Estimates, from a fitted model

ML-estimated formation enthalpy [eV/atom]
AgCuF3: -1.6
NiWS2O8: -1.6
ZrH1.764F0.196: -0.79
K3EuI6: -1.6
Al0.9B0.1H1.88: -0.05
Mn3N1.15C0.8: -0.31
Eu2Ge2O7: -2.7
PSI: -0.18
Rb2HfCl6: -2.3
Mn(LaO2)2: -3.3
V3Bi: -0.06
ZnWCl4: -1.1
Si41Rh8: -0.24
Mg2Pd3F16: -2.1
Al2Co: -0.40
S4O9: -1.2
scandium bromide (ScBr3): -2.0
Cd0.9Al0.1O: -1.5
Tl3Ag2Ru2F13: -1.8
F3N: -0.56
Fm-3m Au4B: 0.16
R-3 Li2ZnF4: -3.0
HfAl0.84Zn2.16: -0.40
Pm-3m CrCo2Sn: -0.06
SmGaS3: -1.7
Ca6SmCrTe6O25: -2.3
Nd2Be17: -0.16
HReO4: -1.4
Ti0.02V0.98S1.043: -1.2
LuBr3: -2.1
terbium(III) selenide (Tb2Se3): -2.1
Fe2MoO6: -1.8